Surrogate-model predictions for real and hypothetical materials:

formula & symmetry & theory & modulus of elasticity in shear [GPa] \\
\hline
Y$_2$InGe$_2$ & Cmmm, orthorhombic & ML-r2SCAN meta-GGA & 35 \\
CaCoGa$_2$ & Cmcm, orthorhombic & ML-DFT (PBEsol) & 36 \\
K$_3$Ni$_4$As$_4$ & Immm, orthorhombic & ML-r2SCAN meta-GGA & 25 \\
Pb$_3$Ti$_2$O$_7$ & Imm2, orthorhombic & ML-r2SCAN meta-GGA & 36 \\
NbPd$_9$Sn$_2$ & P4/mmm, tetragonal & ML-r2SCAN meta-GGA & 69 \\
Yb$_3$GdHoSc$_3$O$_{12}$ & P$\bar{1}$, triclinic & ML-r2SCAN meta-GGA & 84 \\
Ag$_7$Zn$_3$Al$_2$ & P$\bar{1}$, triclinic & ML-r2SCAN meta-GGA & 29 \\
Mn$_3$RhPd$_{12}$ & P4/mmm, tetragonal & ML-r2SCAN meta-GGA & 61 \\